Estimates, from a fitted model

# ML-estimated Debye temperature Θ_D [K]; ML-estimated elastic modulus E [GPa]; ML-estimated energy of formation [eV/at.]; ML-estimated shear modulus G [GPa]
Y6SiSe5 is 295, 105, -1.9, 42
TaIr2Si2 is 265, 222, -0.66, 80
CoSbRu is 313, 168, -0.11, 63
Pd0.091Rh0.819S2 is 333, 117, -0.52, 45
SrPt0.95Ru0.05Bi2 is 170, 64, -0.65, 23
Au0.04Pd0.96Te2 is 206, 71, -0.30, 26
BaAg2SnSe2S2 is 172, 38.6, -0.9, 15
K3In3Sb4 is 164, 27.6, -0.39, 11
Pd0.02Rh0.98 (space group Fm-3m) is 488, 356, 0.01, 140
Co0.85Ga0.15 is 423, 201, -0.11, 74
W5P0.8B2.2 is 404, 399, -0.27, 150
SrLaCuO4 is 423, 167, -2.6, 65
Ti1.18Fe0.82O3 is 546, 164, -2.7, 60
RbCr4FeO14 is 298, 44.7, -1.7, 18
Co0.77Fe1.23CrGa is 418, 194, -0.14, 72
VSi1.96Ge0.04 is 768, 341, -0.38, 150
BaBeSbF is 271, 68, -1.9, 28
Au0.53Fe0.47 is 237, 131, 0.07, 48
LiNb0.9Ta0.1In0.0165O3 (space group R3c) is 516, 161, -2.8, 63
LiTmSn is 286, 99, -0.68, 44
KCdP is 259, 54, -0.48, 22
SrNi1.755Rh0.195As2 is 249, 82, -0.70, 32
La3Fe5O12 is 460, 155, -2.6, 59
IrI3 (iridium(III) iodide) is 127, 34.0, -0.22, 13
LaNi2Ge2C is 366, 164, -0.53, 63
Sr2FeIrO6 is 380, 146, -2.1, 55
In2RhNiAs2 (space group R3m) is 237, 101, -0.38, 37
Ba3Si2Ag4S9 is 224, 50, -1.2, 19
Bi0.99Pb0.02Te0.95Al0.05 (space group P-3m1) is 145, 45.1, -0.20, 17
SrPPt1.5Pd1.5 is 198, 124, -0.9, 46
LaMoPS0.95F0.05 is 329, 124, -1.5, 49
OsSb3 is 268, 155, -0.19, 63